Machine-learning estimates, not calculations

- P6_422 TaSi2 (10-10)/Fm-3m Fe3Si (110) interface: surrogate r2SCAN+rVV10 work per unit area to separate the interface into two free surfaces 3.62 J/m²
- P63/mmc Dy(10-10) on Pnma Pt2Ge3(201): surrogate r2SCAN+rVV10 work per unit area to separate the interface into two free surfaces 3.16 J/m²
- I4/mmm La2BiO2 (101)/P4/mmm MnPd (110) interface: surrogate r2SCAN+rVV10 work per unit area to separate the interface into two free surfaces 1.8 J/m²
- Be(0001) on Ga2O3(0001) (corundum structure): surrogate r2SCAN+rVV10 (remark: this method failed a lab check: a work of adhesion's change between two substrates) reversible work per unit area to separate the interface into two free surfaces 1.61 J/m²
- P6_3/mmc PtSb (10-10)/F-43m CdS (100) interface: surrogate r2SCAN+rVV10 (remark: this method failed a lab check: work of separation) work per unit area to separate the interface into two free surfaces 0.57 J/m²
- P-3m1 Ba5Ta4O15 (0001)/R-3m Bi2Te3 (0001) interface: surrogate r2SCAN+rVV10 work per unit area to separate the interface into two free surfaces 0.28 J/m²
- I4/m Ba2CaWO6(110) on F-43m NbRuSb(100): surrogate r2SCAN+rVV10 work per unit area to separate the interface into two free surfaces 1.57 J/m²
- Immm RbO (011)/P6_3/mmc SrAgP (10-10) interface: surrogate r2SCAN+rVV10 work per unit area to separate the interface into two free surfaces 0.44 J/m²